formula	symmetry	system	theory	remark	result
MgMn2B6	Immm	(100) surface	ML-r2SCAN	-	F adsorption energy (r2SCAN) -2.13 eV
ordered Sn0.5Si0.5S2	I-4	Va_S	ML-DD-RSH-CAM	further charges may be stable	acceptor level (0/−1) above Ev 3.16 eV
rhodium niobium oxide RhNb2O6	P21/c	(10-2) face	ML-r2SCAN	-	ionisation energy 5.70 eV
strontium gallium antimonide SrGaSb	Cmcm	(010) face	ML-r2SCAN	-	workfunction 2.23 eV
NiSi2(111)/ML WS2 junction	-	-	ML-r²SCAN+rVV10 with HSE06 band edges	this method failed a lab check	electron barrier height 0.75 eV
BiScS3	P21/m	(102) surface	ML-r²SCAN+rVV10	-	specific surface energy 0.46 J m-2
V6SiSb	Pm-3	(221) surface	ML-r2SCAN	-	workfunction 3.97 eV
C9H11ClN6O2 (001) surface	P21	from the bulk band edges	ML-HSE06	-	ionisation energy 6.69 eV
CaAl4As4Te	R3m	In_Ca	ML-HSE06	further charges may be stable	donor level (+1/0) above Ev 0.81 eV
Cu2H22C8N10O17	P21	-	ML-HSE06	-	estimated energy band gap 3.67 eV
RbRaCl2F2	I4mm	-	ML-r2SCAN	-	estimated energy band gap 1.71 eV
LaPb3/AlGaSb2(110) metal-semiconductor junction	-	-	ML-r²SCAN with HSE06 band edges	this method failed a lab check	electron barrier height 0.42 eV
intermetallic Sc2CoZr	P4/mmm	-	ML-r2SCAN	-	intraband plasma frequency 3.62 eV
film of Zn(0001) on In2O3(110) (bixbyite structure)	-	-	ML-r²SCAN+rVV10 with HSE06 band edges	-	electron barrier height -0.18 eV
MgSe/Al0.5625Ga0.4375As0.4375Sb0.5625 heterojunction (substrate: InP(001))	-	-	ML-HSE06 + spin-orbit coupling	this method failed a lab check	electron barrier from MgSe into Al0.5625Ga0.4375As0.4375Sb0.5625 0.17 eV
NaLiYCuI6	P-1	-	ML-r²SCAN+rVV10	-	me* 1.33 m0
intermetallic Ta2CoRh	P4/mmm	rhodium–tantalum anti-site defect pair, charge: 0	ML-r2SCAN	-	total energy change on exchanging the positions of two nearby atoms 0.74 eV
LaN(100) on top of YCuO2(11-20)	-	-	ML-r²SCAN+rVV10	this method failed a lab check	ideal work of separation 1.36 J m-2
CdAsS2Br (010) surface	C2/m	from the bulk band edges	ML-HSE06	-	ionisation energy 6.38 eV
intermetallic Y7Ir2Bi2	Imm2	-	ML-r2SCAN	-	intraband plasma frequency 1.57 eV
TiTc(100)/Ag2MoO4(111) contact	-	-	ML-r²SCAN+rVV10 with HSE06 band edges	this method failed a lab check	electron barrier height 1.28 eV
TiFeB3	Cmcm	-	ML-r2SCAN	-	average linear thermal expansivity at T = 300 K 6.2 ppm/K
Ba4LiTaTeN4	P4/mmm	-	ML-r2SCAN	-	me* 0.59 m0
Ru(0001)/ML InSe junction	-	-	ML-r²SCAN+rVV10	-	unrelaxed work of adhesion 1.46 J m-2